Surrogate-model predictions for materials that may not exist.

With ML-r2SCAN with hybrid band edges, we obtain for amorphous Ge0.7Si0.3O2 on InAs (remark: a learned potential made the glass; this method failed a lab check) a conduction band offset ΔE_c (positive if lower in InAs) of 2.98 eV.

Calculations on a 4H-SiC channel with a Nd0.8Ti0.2O1.6 dielectric with ML-r2SCAN with hybrid band edges (remark: a learned potential made the glass; this method failed a lab check; 4f levels left out) yield a conduction band offset ΔE_c (positive if lower in 4H-SiC) of 0.08 eV.

Calculations on a gallium nitride channel with a Lu0.7Ba0.3O1.16N0.13 dielectric with ML-r2SCAN with hybrid band edges (remark: a learned potential made the glass; this method failed a lab check) yield a conduction band offset ΔE_c (positive if lower in GaN) of 1.19 eV.

With ML-r2SCAN with hybrid band edges, we obtain for a gallium nitride channel with a Nb0.7Si0.3O1.15 dielectric (remark: a learned potential made the glass; this method failed a lab check) a conduction band offset ΔE_c (positive if lower in GaN) of 1.04 eV.

Calculations on a gallium nitride channel with a ZrSnO4 dielectric with ML-r2SCAN with hybrid band edges (remark: a learned potential made the glass; this method failed a lab check) yield a conduction band offset ΔE_c (positive if lower in GaN) of -0.01 eV.

Calculations on a ML molybdenum diselenide channel with an YO0.91N0.39 dielectric with ML-r2SCAN with hybrid band edges (remark: a learned potential made the glass; this method failed a lab check) yield a conduction band offset ΔE_c (positive if lower in MoSe2) of 2.27 eV.

With ML-r2SCAN with hybrid band edges, we obtain for amorphous Sr0.9Y0.1O1.05 on GaN (remark: a learned potential made the glass; this method failed a lab check) a conduction band offset ΔE_c (positive if lower in GaN) of 1.04 eV.

Calculations on a ML molybdenum disulfide channel with a Tm0.6Ta0.4O1.9 dielectric with ML-r2SCAN with hybrid band edges (remark: a learned potential made the glass; this method failed a lab check; 4f levels left out) yield a conduction band offset ΔE_c (positive if lower in MoS2) of 2.44 eV.

With ML-r2SCAN with hybrid band edges, we obtain for a gallium nitride channel with a La0.9Sm0.1O1.5 dielectric (remark: a learned potential made the glass; this method failed a lab check; 4f levels left out) a conduction band offset ΔE_c (positive if lower in GaN) of 1.64 eV.

With ML-r2SCAN with hybrid band edges, we obtain for a 4H-SiC channel with an Al0.6Ti0.4O1.7 dielectric (remark: a learned potential made the glass; this method failed a lab check) a conduction band offset ΔE_c (positive if lower in 4H-SiC) of 0.12 eV.

Calculations on amorphous Hf0.6Al0.4O1.8 on GaAs with ML-r2SCAN with hybrid band edges (remark: a learned potential made the glass; this method failed a lab check) yield a conduction band offset ΔE_c (positive if lower in GaAs) of 2.27 eV.

Calculations on a ML tungsten diselenide channel with a Mg0.8Ba0.2O dielectric with ML-r2SCAN with hybrid band edges (remark: a learned potential made the glass; this method failed a lab check) yield a conduction band offset ΔE_c (positive if lower in WSe2) of 2.77 eV.